formula, symmetry, system, functional, remark, result
"interface of GaP with Al0.75Ga0.25As, pseudomorphic on In0.4375Al0.5625P(001)", -, -, ML-HSE06+SOC, this method failed a lab check, electron barrier from the first layer into the second layer 0.18 eV
NaLuMo2O8, I-4, -, ML-DFT (r2SCAN), -, r2SCAN electronic dielectric constant 4.10
Pt6Cu14Ga21La12, P63/mmc, -, ML-DFT (r2SCAN), -, heat of formation -0.67 eV per atom
AgScTe, F-43m, temperature: 300, ML-DFT (r2SCAN), -, mean κ_lat at 300 K with no phonon–isotope scattering (r2SCAN phonon BTE) 1.94 W/mK
Cu7Fe15Ga2O32, Pmc21, "(010) surface, from the bulk band edges", ML-DFT (r2SCAN), -, IP 5.61 eV
MgSb2O6(101) covered by Na(100), -, -, ML-r²SCAN+rVV10, this method failed a lab check, work of interfacial separation 2.30 J/m2
Hf0.43Zr0.27Ti0.21Al0.09O1.955 glass, -, -, ML-r²SCAN with HSE06's shift, a learned potential made the glass; this method failed a lab check, estimated Tauc gap 4.37 eV
AlCsGe7P2, P21/m, -, ML-hybrid DFT (HSE06), -, estimated band gap 0.83 eV